Estimates, from a fitted model

Columns: ML-estimated bulk modulus [GPa]; ML-estimated volume per atom [Å^3]; ML-estimated shear modulus [gigapascals]
GdB$_{5}$CrSn$_{6}$: 113 16.20 68
CMo: 351 10.25 240
I4/mmm YPd$_{2}$As$_{2}$: 107 17.92 36
AgP$_{1.96}$As$_{0.04}$: 66 18.98 28
Zn$_{2}$BN$_{2}$Br: 78 15.35 33
K$_{2}$IrO$_{4}$: 46.1 16.20 21
SrCl$_{3}$Au: 28.0 26.9 10
LaZr2FeNi8: 149 14.23 60